These calculated values have been blurred a little, so none is exact

With approximate HSE06, we obtain for a complex of interstitial O and interstitial O in m-HfO2 a transition level below conduction band (+2/+1) of 5.06 eV. Calculations on the nearest-neighbour configuration of substitutional Al on the Hf site and substitutional Mg on the Hf site in HfZrO4 (space group Pc) (an ordered alloy) with approximate HSE06 (remark: the host may rearrange around Al_Hf–Mg_Hf(-1)) yield a transition level below conduction band (-1/-3) of 3.24 eV.